Estimates, from a fitted model

ML-estimated mean atomic volume [Å³]
Ho2YO2 is 18.46
BiZnBa2Te is 37.0
Rb2LiFe6F21 is 13.72
RhLuSr3O6 is 13.99
CrK3F6 is 16.19
CaH3Pd is 10.20
EuCsGeO4 is 17.37
Fe2Rb3Br9 is 31.1
AlSnCe [P6_3/mmc, no. 194] is 25.8
Cd11Te4Ga4Cl16 is 28.1
Ni3Ge6Au is 15.39
CoTbC3O3 [I4_1/amd, no. 141] is 14.51
AlMnSm is 20.8
Sn4Ba6La2Te17 is 36.6
TeCd3O6 is 12.94
CsLi2H4Cl3O2 is 16.35
Al2Sn0.75Ni0.25B2O6F2 is 12.78
Pd2In2Tm is 20.0
Hg3Cs2F8 is 18.98
Ni6Sm3Sb5 is 18.59
NaRb2I3 is 43.8
Zn0.7Mg0.3Au2F8 is 14.20
Cs3P3INO9 is 20.4
Rb3PS4 is 30.1
TlFe2 is 15.44
Ba3P3Br2 is 31.9
EuNaS8Zr3 is 21.8
In2CdLiP3O12 is 12.32
Ti2HfO is 14.69
CoPb10K8 is 37.9
SiMg2Se4 [I-4, no. 82] is 23.6
Li4Zr2Si3O12 [R-3c] is 11.23